* Sr₃ZnPtO₆ (R-3c), V_O defect: ML-DD-RSH-CAM (remark: further charges may be stable) (+/0) thermodynamic transition level above the valence band edge 2.20 eV
* zirconium triselenide (P2₁/m), Br_Se defect: ML-HSE06 (remark: further charges may be stable) (+/0) thermodynamic transition level above the valence band edge 1.01 eV
* Cs₂Li₂SiO₄ (P-1), Csᵢ defect: ML-HSE06 (remark: further charges may be stable) (+/0) thermodynamic transition level above the valence band edge 5.26 eV
* BaLa2PtO5 (P4/mbm), N on O's site: ML-DD-RSH-CAM (remark: further charges may be stable) (+/0) thermodynamic transition level above the valence band edge 1.55 eV
* calcium magnesium carbonate (R-3), Co_Mg defect: ML-HSE06 (remark: further charges may be stable) (+/0) thermodynamic transition level above the valence band edge 1.28 eV
* FrBeF₃ (P2₁/c), V_F defect: ML-r²SCAN with HSE06 band edges (remark: further charges may be stable) (+/0) thermodynamic transition level above the valence band edge 6.84 eV
* Mg₂SiS₄ (Pnma), Si_S defect: ML-HSE06 (remark: further charges may be stable) (+/0) thermodynamic transition level above the valence band edge 2.00 eV
* HgBeS₂ (Pna2₁), Ni_Be defect: ML-HSE06 (remark: further charges may be stable) (+/0) thermodynamic transition level above the valence band edge 0.30 eV
* aluminum nitride (P6₃mc), C_N defect: ML-HSE06 (remark: further charges may be stable) (+/0) thermodynamic transition level above the valence band edge 0.77 eV
* Cs₃LaP₂S₈ (P2₁), Laᵢ defect: ML-HSE06 (remark: further charges may be stable) (+/0) thermodynamic transition level above the valence band edge 2.56 eV
* Mg₃ZnO₄ (P-43m), Ni_Mg defect: ML-r²SCAN with HSE06 band edges (remark: further charges may be stable) (+/0) thermodynamic transition level above the valence band edge 1.95 eV
* MgHg₃S₄ (P-43m), S_Hg defect: ML-HSE06 (remark: further charges may be stable) (+/0) thermodynamic transition level above the valence band edge 0.70 eV
* silver aluminate (R-3m), Ca_Ag defect: ML-HSE06 (remark: further charges may be stable) (+/0) thermodynamic transition level above the valence band edge 2.65 eV
* CaNi₃Se₄ (R-3m), Caᵢ defect: ML-HSE06 (remark: further charges may be stable) (+/0) thermodynamic transition level above the valence band edge 1.03 eV
* silver sulfate (Fddd), F_O defect: ML-HSE06 (remark: further charges may be stable) (+/0) thermodynamic transition level above the valence band edge 1.85 eV
* SrLaON (Pmn2₁), Sr_La defect: ML-DD-RSH-CAM (remark: further charges may be stable) (+/0) thermodynamic transition level above the valence band edge 0.53 eV